Machine-learning estimates, not calculations

formula & method & work of separation [J/m²] \\
\hline
C40 NbGe$_{2}$(0001) on cubic Laves phase PrPt$_{2}$(111) & ML-predicted r²SCAN+rVV10 & 3.11 \\